Surrogate-model predictions

Na₂S (111) covered by K₃Sb (101̄0); surrogate r2SCAN+rVV10; work of interfacial separation 0.23 J/m²
TiTc (100) covered by Zr₉S₂ (001); surrogate r2SCAN+rVV10; work of interfacial separation 5.5 J/m²
Co₂MnSi (110) covered by MgAu (111); surrogate r2SCAN+rVV10; work of interfacial separation 2.45 J/m²
I4/m Nb5Te4(110) on P42/nmc HfO2(001); surrogate r2SCAN+rVV10 (remark: this method failed a lab check: work of separation); work of interfacial separation 0.99 J/m²
BiTi₈O₇ (010) covered by HoRh (110); surrogate r2SCAN+rVV10; work of interfacial separation 2.25 J/m²
I4/mmm WSi2(001) on Fd-3m C(111); surrogate r2SCAN+rVV10 (remark: this method failed a lab check: work of separation); work of interfacial separation 5.09 J/m²
Pt (001) deposited on PtSi (111); surrogate r2SCAN+rVV10 (remark: this method has passed no lab check, and failed one on pairs that react); work of separation (WoS) 3.89 J/m²
Pm-3m CuAu3(111) on Pcca BiGaO3(010); surrogate r2SCAN+rVV10 (remark: this method failed a lab check: work of separation); work of interfacial separation 0.54 J/m²
Pm-3m ScPt3(111) on Pm-3m CuAu3(111); surrogate r2SCAN+rVV10; work of interfacial separation 3.45 J/m²
CoSi (110) covered by Pd₁₆S₇ (110); surrogate r2SCAN+rVV10; work of interfacial separation 3.35 J/m²
NiB (110) covered by TiGe₂ (111); surrogate r2SCAN+rVV10; work of interfacial separation 3.06 J/m²
NbGa₃ (001) covered by fcc Co (111); surrogate r2SCAN+rVV10; work of interfacial separation 3.74 J/m²
LuIr₂ (100) covered by Er (0001); surrogate r2SCAN+rVV10; work of interfacial separation 4 J/m²
NbIr (110) covered by MnSb (101̄0); surrogate r2SCAN+rVV10; work of interfacial separation 2.94 J/m²
I4/mmm NbGa3(101) on P42/mnm MnF2(101); surrogate r2SCAN+rVV10 (remark: this method failed a lab check: work of separation); work of interfacial separation 1.08 J/m²
AgLaOS (001) covered by CuRhO₂ (101̄4); surrogate r2SCAN+rVV10; work of interfacial separation 1.09 J/m²
R-3 ZnSnF6(01-12) on R-3 ZnPtF6(01-12); surrogate r2SCAN+rVV10; work of interfacial separation 1.01 J/m²
Fm-3m Pt(100) on Pm-3m KMgH3(110); surrogate r2SCAN+rVV10 (remark: this method failed a lab check: work of separation); work of interfacial separation 2.48 J/m²
LaOCl (001) covered by NiB (110); surrogate r2SCAN+rVV10 (remark: this method failed a lab check: work of separation); work of interfacial separation 0.62 J/m²
CaZrO₃ (001) covered by AlInAs₂ (100) [zincblende (110)]; surrogate r2SCAN+rVV10; work of interfacial separation 1.82 J/m²
NdGa₂ (0001) covered by Cs (111); surrogate r2SCAN+rVV10; work of interfacial separation 0.9 J/m²
PbF₄ (001) covered by NaBr (110); surrogate r2SCAN+rVV10; work of interfacial separation 0.47 J/m²
I4/m Nb5Te4(110) on P21/c Bi2O3(010); surrogate r2SCAN+rVV10 (remark: this method failed a lab check: work of separation); work of interfacial separation 0.5 J/m²
I-42d CuBSe2(101) on I4122 CdAs2(100); surrogate r2SCAN+rVV10; work of interfacial separation 0.77 J/m²